Estimated by a model fitted to DFT

According to estimated DFT-HSE06, Mg on Ga's site next to Mo on Ga's site in zinc-blende GaAs (F-43m) has a pair binding energy (E$_{F}$ at the VBM, isolated defects minus complex) of 0.54 eV.
According to ML-DFT-HSE06, a nearest-neighbor Cd$_{Al}$–Y$_{Al}$ pair in wurtzite AlN (P6$_{3}$mc) has a pair binding energy ((Cd$_{Al}$-Y$_{Al}$) (q = +1) formed from Cd$_{Al}$ (q = +1) + Y$_{Al}$ (q = 0), isolated defects minus complex) of 0.14 eV.
At the ML-predicted DFT-HSE06 level, a nearest-neighbor Ge$_{B}$–Sc$_{B}$ pair in cubic BAs (F$\bar{4}$3m) shows a pair binding energy ((Ge$_{B}$-Sc$_{B}$) (q = +1) formed from Ge$_{B}$ (q = +1) + Sc$_{B}$ (q = 0), isolated defects minus complex) of -0.09 eV.
According to ML-estimated DFT-HSE06, interstitial N next to interstitial vanadium (V, which isn't a vacancy) in diamond-cubic Ge (Fd-3m) has a pair binding energy ((N$_{i}$-vanadium$_{i}$) (q = +1) formed from N$_{i}$ (q = 0) + vanadium$_{i}$ (q = +1), isolated defects minus complex) of 1.6 eV.
According to estimated DFT-HSE06, a nearest-neighbor As$_{In}$–P$_{In}$ pair in zinc blende InP has a pair binding energy ((As$_{In}$-P$_{In}$) (q = 0) formed from As$_{In}$ (q = 0) + P$_{In}$ (q = 0), isolated defects minus complex) of 0.57 eV.
According to ML-predicted DFT-HSE06, a nearest-neighbor Y$_{Be}$–Cr$_{i}$ pair in wurtzite BeO has a pair binding energy (neutral pair from neutral constituents, isolated defects minus complex) of 2.36 eV.
At the ML-estimated DFT-HSE06 level, a nearest-neighbor Mn$_{Si}$–Sr$_{Si}$ pair in tetragonal HfSiO$_{4}$ (I4$_{1}$/amd) shows a pair binding energy ((Mn$_{Si}$-Sr$_{Si}$) (q = -1) formed from Mn$_{Si}$ (q = 0) + Sr$_{Si}$ (q = -1), isolated defects minus complex) of 0.85 eV.
At the estimated DFT-HSE06 level, Y on Zr's site next to a vacancy of Hf in HfZrO4 (Pc) (an ordered alloy) shows a pair binding energy ((Y$_{Zr}$-V$_{Hf}$) (q = 0) formed from Y$_{Zr}$ (q = 0) + V$_{Hf}$ (q = 0), isolated defects minus complex) of 0.95 eV.